Machine-learning estimates, not calculations

At the ML-estimated r²SCAN+rVV10 level, P63/mmc NiSb(10-10) on Pm-3m LaPd3(100) shows a work of separation of 2.62 J/m².
According to ML-estimated r²SCAN+rVV10, HfS2(0001) on a Cu2MgSiS4(010) substrate has a work of separation of 0.31 J/m².
According to ML-estimated r²SCAN+rVV10, Zn2V2O7(021) on a Na3PaF8(110) substrate has a work of separation of 0.64 J/m².
According to ML-estimated r²SCAN+rVV10, the W-terminated WC(0001) (tungsten carbide type)–TiAl(101) interface (remark: this method has passed no lab check, and failed one on pairs that react) has a work of separation of 4.6 J/m².
At the ML-estimated r²SCAN+rVV10 level, Ir(111) on a TiAl(101) substrate shows a work of separation of 5.54 J/m².
At the ML-estimated r²SCAN+rVV10 level, Sn(110) on a RuGa2(010) substrate (remark: this method failed a lab check: work of separation) shows a work of separation of 2.18 J/m².
At the ML-estimated r²SCAN+rVV10 level, Nb5B6(010) on an Ag2SiO3(001) substrate (remark: this method failed a lab check: work of separation) shows a work of separation of 3.12 J/m².
At the ML-estimated r²SCAN+rVV10 level, BaNbO3(110) on an YSi(010) substrate shows a work of separation of 1.53 J/m².
At the ML-estimated r²SCAN+rVV10 level, I41md NbAs(103) on Pbam Ru5Si3(010) shows a work of separation of 2.94 J/m².
At the ML-estimated r²SCAN+rVV10 level, hexagonal C(0001) on a ZnO(10-10) substrate (remark: this method failed a lab check: work of separation) shows a work of separation of 0.38 J/m².
At the ML-estimated r²SCAN+rVV10 level, the HfO2(210) (polar orthorhombic hafnia structure)–Cr(110) interface (remark: this method failed a lab check: a work of adhesion's change between two substrates) shows a work of separation of 1.74 J/m².
At the ML-estimated r²SCAN+rVV10 level, Mg(10-10) on a TbHg(111) substrate shows a work of separation of 1.7 J/m².
At the ML-estimated r²SCAN+rVV10 level, GaP(110) on a Cu3NbS4(110) substrate shows a work of separation of 0.95 J/m².
According to ML-estimated r²SCAN+rVV10, NbIr(110) on a MgAl2O4(100) substrate (remark: this method failed a lab check: work of separation) has a work of separation of 3.05 J/m².
At the ML-estimated r²SCAN+rVV10 level, Bi2Se3(0001) on a CaCrO4(101) substrate shows a work of separation of 0.29 J/m².
According to ML-estimated r²SCAN+rVV10, Ac(100) on a MgMoN2(10-12) substrate (remark: this method failed a lab check: work of separation) has a work of separation of 2.34 J/m².